ML estimates for known or invented materials (not simulated directly).

## Ga$_{4}$Rh$_{2}$LaCa (space group No. 38)
ML-r2SCAN results
predicted VBM–CBM gap: 0.00 eV

## Pd in hcp Co at 650 K
ML-r2SCAN results
intergranular segregation free energy: -0.26 eV

## Si$_{7}$O$_{11}$NF$_{9}$ (space group No. 158)
ML-HSE06 results
predicted VBM–CBM gap: 4.03 eV

## YFeCe$_{3}$S$_{7}$ (space group No. 173), T = 300 K
ML-r2SCAN results
lattice thermal conductivity κ$_{l}$ in the absence of isotopic disorder: 0.93 W/m·K

## (11$\bar{2}$0)-oriented Zr$_{3}$MnSc$_{2}$ surface (space group No. 166)
ML-r2SCAN results
E$_{surf}$: 1.57 J/m2

## a-SiO$_{2}$/a-HfO$_{2}$ interface with Pr–Ta oxide interlayer (cation ratio 75:25)
ML-r2SCAN results
remark: a learned potential made the glass; this method failed a lab check; the HfO2 is largely crystalline
V$_{t}$ shift: -0.454 V

## AlZnMo$_{2}$Pd$_{2}$Ta$_{2}$ (space group No. 115)
ML-r2SCAN results
ΔH$_{f}$: -0.30 eV atom⁻¹

## (10$\bar{1}$4)-oriented PrRbTe$_{2}$ surface (space group No. 166)
an ML model of the study of adsorption in HSE06+D4 (starting from r2SCAN+rVV10's structures) results
HSE06-D4 adsorption energy of CO: -0.53 eV

## CdMnNa$_{2}$H$_{6}$ (space group No. 225)
ML-r2SCAN results
predicted VBM–CBM gap: 0.00 eV

## rhombohedral arsenic (0001)/tetragonal AgLaOS (001) Schottky contact
ML-r2SCAN+rVV10 with HSE06 band edges results
remark: this method failed a lab check
n-type Schottky barrier: 2.00 eV

## CuTlSiS$_{3}$ (space group No. 9)
ML-r2SCAN results
r2SCAN high-frequency relative permittivity: 6.64

## (110)-oriented BeK$_{3}$Cl$_{5}$ surface (space group No. 140)
ML-r2SCAN+rVV10 results
ionisation energy: 6.34 eV

## Sb2S5 (space group C2/m)
ML-r2SCAN+rVV10 results
predicted VBM–CBM gap: 1.31 eV

## Sn$_{3}$PtNi$_{2}$La$_{3}$ (space group No. 189)
ML-r2SCAN results
bulk modulus B: 91 GPa

## AcCN$_{2}$F (space group No. 11)
ML-r2SCAN results
hole mass: 1.34 m_0

## Cu2 Ge2 Sm1 (space group I4/mmm, tetragonal)
ML-r2SCAN results
ΔH$_{f}$: -0.58 eV atom⁻¹

## La (space group P63/mmc), dilute Si solute
ML-r2SCAN results
solution enthalpy referenced to the pure solute element: -1.04 eV

## spinel magnesium orthogermanate (110) covered by cubic aluminum phosphide (110)
ML-r2SCAN+rVV10 with HSE06 band edges results
valence band discontinuity ΔE$_{v}$ (positive if higher in AlP): 2.57 eV

## NiRhAs6 (space group C2/m), (001) surface
ML-r2SCAN results
electron work function: 4.96 eV

## L21 Co$_{2}$FeAl (110)/zinc-blende beryllium telluride (110) Schottky contact
ML-r2SCAN+rVV10 with HSE06 band edges results
remark: this method failed a lab check
n-type Schottky barrier: 1.12 eV

## (101)-oriented TaSiAs surface (space group No. 129)
ML-r2SCAN results
E$_{surf}$: 1.78 J/m2

## Ga$_{7}$BN$_{8}$ (space group No. 8), Cr dopant on a Ga site (Cr$_\text{Ga}$)
ML-HSE06 results
remark: further charges may be stable
trap level E$_{t}$ − E$_{v}$ (0/-): 2.92 eV

## B9O9(O3)(O2)4 (space group Cm)
ML-r2SCAN results
ΔH$_{f}$: -1.95 eV atom⁻¹

## Rh6VSe4(PSe4)5 (space group Fmm2)
ML-r2SCAN results
r2SCAN high-frequency relative permittivity: 10.4

## amorphous La55Al23P22 oxide
ML-r2SCAN+rVV10 results
remark: a learned potential made the glass
Young modulus: 77 GPa

## GaTlAl$_{5}$Te$_{3}$As$_{5}$ (space group No. 25), migration of the Al interstitial, path: the easiest
ML-HSE06 on a learned potential's paths results
migration barrier: 0.86 eV

## SrZr0.75Hf0.25O3/YLuO3 on KTaO3(001)
an ML model of a dielectric-dependent hybrid with spin–orbit coupling results
remark: this method failed a lab check
valence band discontinuity ΔE$_{v}$ (positive if higher in SrZr$_{0.75}$Hf$_{0.25}$O$_{3}$): -0.93 eV

## amorphous GaGeSbSe (atomic ratio Ga:Ge:Sb:Se = 5:45:12:38)
ML-r2SCAN+rVV10 results
remark: a learned potential made the glass
Young modulus: 39.1 GPa

## amorphous Sn–Si–Hf–In–O (12.1 at.% Sn, 10.4 at.% Si, 9.1 at.% Hf, 2 at.% In and 66.3 at.% O)
ML-r2SCAN results
remark: a learned potential made the glass
static dielectric constant: 11.5

## YSc5Al6 (space group Immm)
ML-r2SCAN results
orientation-averaged linear expansion coefficient α(300 K): 11.9 10⁻⁶/K

## junction between β-Ga$_{2}$O$_{3}$ and β-AlIn$_{0.25}$Ga$_{0.75}$O$_{3}$ grown on β-Al$_{0.5}$In$_{0.25}$Ga$_{1.25}$O$_{3}$(010)
an ML model of a dielectric-dependent hybrid with spin–orbit coupling results
remark: this method failed a lab check
conduction band discontinuity ΔE$_{c}$ (positive if higher in β-AlIn$_{0.25}$Ga$_{0.75}$O$_{3}$): 0.62 eV

## AlCd$_{2}$NaTe$_{4}$ (space group No. 121)
ML-r2SCAN+rVV10 results
mean κ$_{lat}$ at room temperature with no phonon–isotope scattering (r2SCAN phonon BTE): 1.47 W/m·K